Values estimated by a neural network for known or invented materials (not simulated directly):

| Compound | Functional | Remark | Ideal work of separation [J/m²] |
|---|---|---|---|
| P63/mmc ScTe(10-10) on Fm-3m Cu(110) | ML-r2SCAN+rVV10 | this method failed a lab check | 1.33 |
| LiCl(100) on Co2MnSi(110) | ML-r2SCAN+rVV10 | this method failed a lab check | 0.49 |
| KLaS2(10-14) on Ar(110) | ML-r2SCAN+rVV10 | this method failed a lab check | 0.15 |
| Fm-3m TiN(100) on P21 HfZrO4(001) [ferroelectric hafnia (100)] | ML-r2SCAN+rVV10 | this method failed a lab check | 1.91 |
| F-43m GaAs(111)A on Pnma SrTa2O6(001) | ML-r2SCAN+rVV10 | this method failed a lab check | 0.79 |
| CdTe(110) on cubic C(111) | ML-r2SCAN+rVV10 | this method failed a lab check | 1.87 |
| SnTe(110) on AgCoO2(0001) | ML-r2SCAN+rVV10 | this method failed a lab check | 1.73 |
| CaSc2O4(100) on CuS2(100) | ML-r2SCAN+rVV10 | this method failed a lab check | 0.57 |
| GdTaO4(010) on TaN(11-20) [P-6m2], lattice match 2 | ML-r2SCAN+rVV10 | this method failed a lab check | 2.23 |
| TiTe2(0001) on Pd2B(010) | ML-r2SCAN+rVV10 | this method failed a lab check | 1.09 |
| hexagonal NbN(10-10) on LaBr3(11-20) | ML-r2SCAN+rVV10 | this method failed a lab check | 0.15 |
| NbAs(103) on CsH(111) | ML-r2SCAN+rVV10 | this method failed a lab check | 0.35 |
| Pm-3m SrMg(100) on P63mc ZnO(10-10) | ML-r2SCAN+rVV10 | this method failed a lab check | 2.14 |
| HfSi(110) on GaAs(110) | ML-r2SCAN+rVV10 | this method failed a lab check | 1.51 |
| BaZrO3(100) on LaMg3(100) | ML-r2SCAN+rVV10 | this method failed a lab check | 1.83 |
| F-43m GaAs(110) on Fd-3m Bi2Sn2O7(110) | ML-r2SCAN+rVV10 | this method failed a lab check | 0.63 |
| BeO(10-10) on Cs2HgO2(001) | ML-r2SCAN+rVV10 | this method failed a lab check | 0.24 |
| ThN(100) on CaSO4(001), lattice match 2 | ML-r2SCAN+rVV10 | this method failed a lab check | 0.58 |
| Sb2Te3(0001) on Li3NbO4(110) | ML-r2SCAN+rVV10 | this method failed a lab check | 0.30 |
| Ir(111) on CoSi(100) | ML-r2SCAN+rVV10 | this method failed a lab check | 4.45 |
| Ni3Sn4(100) on TaO2(100) | ML-r2SCAN+rVV10 | this method failed a lab check | 1.39 |
| HoAs(100) on hexagonal MoTe2(0001) | ML-r2SCAN+rVV10 | this method failed a lab check | 0.44 |
| TiSi2(021) [Cmcm] on Cu2CdGeS4(010) | ML-r2SCAN+rVV10 | this method failed a lab check | 0.90 |
| In(001) on CaP(10-10) | ML-r2SCAN+rVV10 | this method failed a lab check | 1.15 |